Calculated results with some random noise added

monoclinic HfO2, Lu_Hf–Si_Hf complex / approximate HSE06 (remark: some electrons of Lu_Hf–Si_Hf(-3) may be the host's own; some electrons of Si_Hf(-2) may be the host's own) / binding energy (positive if they attract) (Lu_Hf(-1) + Si_Hf(-2) → Lu_Hf–Si_Hf(-3)): -0.46 eV
GaN, Be_Ga–V_Ga complex / approximate HSE06 (remark: Be_Ga–v_Ga(0) can rearrange into a lower defect; Be_Ga–v_Ga can rearrange into a lower defect) / binding energy (positive if they attract) (between neutral defects): 0.88 eV
alpha-Al2O3 [R-3c, rhombohedral], Zn_Al–Zr_Al complex / approximate HSE06 / binding energy (positive if they attract) (Zn_Al(0) + Zr_Al(+1) → Zn_Al–Zr_Al(+1)): 0.43 eV